Learned estimates of DFT results for real and hypothetical materials.

ML-r²SCAN run on La5Sc3S8 (space group R-3m) finished: intensity reflection coefficient at 633 nm = 62.1 %
ML-r²SCAN run on Ta3Rh2Ir3 (space group Pm-3n) finished: intensity reflection coefficient at 633 nm = 54.6 %
ML-r²SCAN run on Y2CoMoC (space group P4/mmm) finished: intensity reflection coefficient at 633 nm = 51.6 %
ML-r²SCAN run on CeMn2Si2 (space group I4/mmm) finished: intensity reflection coefficient at 633 nm = 50.9 %
ML-r²SCAN run on Sc4SnC2Te (space group P-6m2) finished: intensity reflection coefficient at 633 nm = 46.9 %
ML-r²SCAN run on Sc4V6In2W3 (space group R32) finished: intensity reflection coefficient at 633 nm = 55.7 %
ML-r²SCAN run on RhPtZnAl (space group F-43m) finished: intensity reflection coefficient at 633 nm = 51.7 %
ML-r²SCAN run on SrY9Cu3Pd15 (space group C2/m) finished: intensity reflection coefficient at 633 nm = 51.3 %
ML-r²SCAN run on La3GaSi3 (space group Imm2) finished: intensity reflection coefficient at 633 nm = 46.5 %
ML-r²SCAN run on ZrSc3TiB6 (space group Immm) finished: intensity reflection coefficient at 633 nm = 44.1 %
ML-r²SCAN run on Sc3Zr2VC6 (space group C2/m) finished: intensity reflection coefficient at 633 nm = 46.8 %
ML-r²SCAN run on Ta6AuGa5 (space group Cmmm) finished: intensity reflection coefficient at 633 nm = 53.0 %